# Machine-learning estimates for known or invented materials (not first-principles results)

Formula, Space group, Functional, Polaronic hole mass [mₑ]
AlH5Mg, "Pna2_1, no. 33", ML-r2SCAN, 2.12
Ba2InS5Sc, "Cmc2_1, no. 36", ML-r2SCAN+rVV10 and r2SCAN, 1.98
Ag6O8TaV, "P-4m2, no. 115", ML-r2SCAN+rVV10 and r2SCAN, 1.97
InLu2MoNaO13Rh4, "F-43m, no. 216", ML-r2SCAN, 5.2
BaBe7Ga2Se11, "P6_3mc, no. 186", ML-r2SCAN, 1.14
NH4PO2, P21/c, ML-r2SCAN+rVV10 and r2SCAN, 14.7
As3Ga3In2S3, "P31m, no. 157", ML-r2SCAN+rVV10 and r2SCAN, 0.81
ordered SrCdSTe0.5Se0.5, "P3m1, no. 156", ML-r2SCAN, 1.44
Br4PdTl2, "P4/mmm, no. 123", ML-r2SCAN+rVV10 and r2SCAN, 1.49
Ba5CaS6, "C2/m, no. 12", ML-r2SCAN+rVV10 and r2SCAN, 1.75
La3O3P, "C2/m, no. 12", ML-r2SCAN, 1.39
Ga2Se4Sr, "Cccm, no. 66", ML-r2SCAN+rVV10 and r2SCAN, 1.02
Sr2ZnO3, P-3m1, ML-r2SCAN, 8.5
GaP3Si, "Pnma, no. 62", ML-r2SCAN, 0.351
Ba2Bi2RaS9Te, "P-1, no. 2", ML-r2SCAN, 2.29
BiClO, "P6_3mc, no. 186", ML-r2SCAN+rVV10 and r2SCAN, 3.55